# Machine-learning estimates for known or invented materials

Calculations on CsNaTcCl6 (P-31c) with ML-r2SCAN+rVV10 yield an ab-plane hole mass of 13.9 m_0.

Calculations on strontium chromate (SrCrO4) (I41/a) with ML-r²SCAN yield an ab-plane hole mass of 3.1 m_0.

Calculations on Sr4P2O9 (P63/m) with ML-r²SCAN yield an ab-plane hole mass of 11.5 m_0.

Calculations on Sc6WO12 (R-3) with ML-r²SCAN yield an ab-plane hole mass of 3.1 m_0.

With ML-r²SCAN, we obtain for K2GeCrO6 (R3) an ab-plane hole mass of 6.5 m_0.

Calculations on Fr2TcBr4Cl2 (I4/mmm) with ML-r2SCAN+rVV10 yield an ab-plane hole mass of 2.38 m_0.

With ML-r²SCAN, we obtain for KH4Cl5 (I41/a) an ab-plane hole mass of 9.7 m_0.

Calculations on Ba2CaFe2O6 (I4/mmm) with ML-r2SCAN+U yield an ab-plane hole mass of 0.81 m_0.

Calculations on Ba2YCo2TaO8 (P4/mmm) with ML-r²SCAN yield an ab-plane hole mass of 0.98 m_0.

Calculations on RbInZrF6 (P-31c) with ML-r²SCAN yield an ab-plane hole mass of 2.79 m_0.

With ML-r2SCAN+rVV10, we obtain for Ba5Sb2OTe (P4/mmm) an ab-plane hole mass of 0.242 m_0.

With ML-r2SCAN+U, we obtain for Ba3KMo2O9 (P-3m1) an ab-plane hole mass of 4.3 m_0.

Calculations on Sr3FeWO7 (I4mm) with ML-r2SCAN+U yield an ab-plane hole mass of 1.51 m_0.

With ML-r²SCAN, we obtain for yttrium fluorosulfide (YSF) (P4/nmm) an ab-plane hole mass of 0.51 m_0.

With ML-r2SCAN+U, we obtain for Sr3Sn2TiO9 (P-3m1) an ab-plane hole mass of 1.94 m_0.

Calculations on Cs3TiF7 (P4/mbm) with ML-r²SCAN yield an ab-plane hole mass of 8.0 m_0.

With ML-r²SCAN, we obtain for CaSc2TiO6 (R3) an ab-plane hole mass of 4.1 m_0.

With ML-r²SCAN, we obtain for CsMgH2F (P4/mmm) an ab-plane hole mass of 0.74 m_0.

With ML-r²SCAN, we obtain for Ag2CaCeF8 (I-4) an ab-plane hole mass of 12.4 m_0.

Calculations on ZnPdBr6 (P-31c) with ML-r2SCAN+rVV10 yield an ab-plane hole mass of 3.3 m_0.

With ML-r²SCAN, we obtain for barium platinate (BaPtO3) (P63mc) an ab-plane hole mass of 6.2 m_0.

Calculations on Co2P2IrF18 (R3c) with ML-r2SCAN+U yield an ab-plane hole mass of 25.9 m_0.

Calculations on Ba2Y2Ga3Ag5Se12 (P42/nmc) with ML-r2SCAN+rVV10 yield an ab-plane hole mass of 0.53 m_0.

Calculations on RbGaTe2 (I-42d) with ML-r2SCAN+rVV10 yield an ab-plane hole mass of 0.72 m_0.